At the ML-r2SCAN level, a neutral oxygen vacancy defect in In2AlO4 (C2/m) (O-rich) shows a ΔE_f of 4.1 eV.
At the ML-r2SCAN level, a neutral Nb vacancy in NbPtSi (Pnma) (Nb-rich) shows a ΔE_f of 1.8 eV.